Surrogate-model predictions

Calculations on diplatinum silicide (100) on a Na3AgO2(110) substrate with estimated r²SCAN+rVV10 (remark: this method failed a lab check: work of separation) yield a work of separation of 1.47 J/m².
With estimated r²SCAN+rVV10, we obtain for beryllium(0001) on a TiRu(110) substrate a work of separation of 4.12 J/m².